* hafnium silicate–crystalline Nb3HfN4 interface, with 7 interfacial O atoms per nm²: ML-r2SCAN (remark: a learned potential made the glass) unrelaxed work of adhesion 2.9 J/m2
* alumina–W3Ni interface, with 7 interfacial O atoms per nm²: ML-r2SCAN (remark: a learned potential made the glass) unrelaxed work of adhesion 1.7 J/m2
* Ru3Ni on amorphous ZrO2: ML-r2SCAN (remark: a learned potential made the glass) unrelaxed work of adhesion 2.1 J/m2
* zirconia–Nb3W interface: ML-r2SCAN (remark: a learned potential made the glass) unrelaxed work of adhesion 3.4 J/m2
* crystalline Zr on amorphous HfSiO4: ML-r2SCAN (remark: a learned potential made the glass) unrelaxed work of adhesion 3.1 J/m2
* TaMn on amorphous Al2O3: ML-r2SCAN (remark: a learned potential made the glass) unrelaxed work of adhesion 2.8 J/m2
* zirconia–crystalline IrMo interface: ML-r2SCAN (remark: a learned potential made the glass) unrelaxed work of adhesion 3.0 J/m2
* zirconia–crystalline TaMoC2 interface: ML-r2SCAN (remark: a learned potential made the glass) unrelaxed work of adhesion 1.8 J/m2
* hafnium silicate–Ga3Ta interface: ML-r2SCAN (remark: a learned potential made the glass) unrelaxed work of adhesion 0.4 J/m2
* alumina–Pd3Sr interface: ML-r2SCAN (remark: a learned potential made the glass) unrelaxed work of adhesion 1.6 J/m2
* alumina–CdCo interface: ML-r2SCAN (remark: a learned potential made the glass) unrelaxed work of adhesion 0.5 J/m2
* zirconia–largely disordered La3Hf interface: ML-r2SCAN (remark: a learned potential made the glass) unrelaxed work of adhesion 4.4 J/m2
* Tc3Pt on amorphous Al2O3: ML-r2SCAN (remark: a learned potential made the glass) unrelaxed work of adhesion 1.9 J/m2
* crystalline IrTa on amorphous Al2O3: ML-r2SCAN (remark: a learned potential made the glass) unrelaxed work of adhesion 3.3 J/m2
* alumina–Al3Ir interface: ML-r2SCAN (remark: a learned potential made the glass) unrelaxed work of adhesion 1.8 J/m2
* hafnium oxide–largely disordered LaRu interface, with 2 interfacial O atoms per nm²: ML-r2SCAN (remark: a learned potential made the glass) unrelaxed work of adhesion 3.4 J/m2